Learned estimates of DFT results for known or invented materials

| formula | space group | theory | remark | ω_max(Γ) [cm-1] |
|---|---|---|---|---|
| orthorhombic ZnCdSeS | C2221 | ML-r2SCANh | without LO-TO splitting | 304 |